crystal, symmetry, method, minimum plasma energy ħω_p [eV]
Ti5Mo2Rh, "Pbam, No. 55", ML-r2SCAN meta-GGA, 2.4
Sr2Ni4GaP3, P-4m2, ML-r2SCAN meta-GGA, 3.3